Estimates for ideal, clean interfaces

MgTa$_{2}$O$_{6}$ (100)/AgScO$_{2}$ (01$\bar{1}$2) junction / surrogate r2SCAN+rVV10 / work of interfacial separation: 0.89 J m-2
AgInO$_{2}$ (01$\bar{1}$2)/YPtSb (100) junction / surrogate r2SCAN+rVV10 / work of interfacial separation: 1.62 J m-2
La(001) on Na2O(111) (antifluorite structure) / surrogate r2SCAN+rVV10 (remark: this method failed a lab check: a work of adhesion's change between two substrates) / work of separation (WoS): 0.95 J m-2
Cu (100)/MgTe$_{2}$ (100) junction / surrogate r2SCAN+rVV10 (remark: this method failed a lab check: work of separation) / work of interfacial separation: 1.19 J m-2
Pnma Fe3C(010) on R-3m Bi2Te3(0001) / surrogate r2SCAN+rVV10 (remark: this method failed a lab check: work of separation) / work of interfacial separation: 1.86 J m-2
HfSi$_{2}$ (010)/PdAs$_{2}$ (100) junction / surrogate r2SCAN+rVV10 / work of interfacial separation: 2.59 J m-2
ErMg (111)/SrPd$_{5}$ (11$\bar{2}$1) junction / surrogate r2SCAN+rVV10 / work of interfacial separation: 3.62 J m-2
orthorhombic LaCrO3(001) on orthorhombic PtO2(100) / surrogate r2SCAN+rVV10 / work of interfacial separation: 3.19 J m-2
Fd-3m YPt2(111) on Pm-3m VIr3(111) / surrogate r2SCAN+rVV10 / work of interfacial separation: 4.26 J m-2
P63/mmc Mg(0001) on P4/mmm MnPt(001) / surrogate r2SCAN+rVV10 / work of interfacial separation: 2.83 J m-2
WTe$_{2}$ (001)/ThN (111) junction / surrogate r2SCAN+rVV10 / work of interfacial separation: 1.88 J m-2
TiAl (101)/trigonal GeO$_{2}$ (10$\bar{1}$1) junction / surrogate r2SCAN+rVV10 (remark: this method failed a lab check: work of separation) / work of interfacial separation: 2.71 J m-2
WC (10$\bar{1}$0)/W$_{2}$B (211) junction / surrogate r2SCAN+rVV10 / work of interfacial separation: 5.36 J m-2
Ti$_{3}$SiC$_{2}$ (10$\bar{1}$2)/cubic GaN (110) junction / surrogate r2SCAN+rVV10 (remark: this method failed a lab check: work of separation) / work of interfacial separation: 2.61 J m-2
SrGd$_{2}$O$_{4}$ (001)/CaF$_{2}$ (111) junction / surrogate r2SCAN+rVV10 / work of interfacial separation: 0.67 J m-2
Cu (110)/AlInN$_{2}$ (100) [wurtzite (11-20)] junction / surrogate r2SCAN+rVV10 (remark: this method failed a lab check: work of separation) / work of interfacial separation: 2.11 J m-2